Im-3m Nb(110) on P4mm SrIrO3(100) by ML-r2SCAN+rVV10 with HSE06 band edges (remark: this method failed a lab check) => n-type Schottky barrier height 0.5 eV
Ag2F(10-10)/BaCu4S3(010) Schottky contact by ML-r2SCAN+rVV10 with HSE06 band edges (remark: this method failed a lab check) => n-type Schottky barrier height 0.4 eV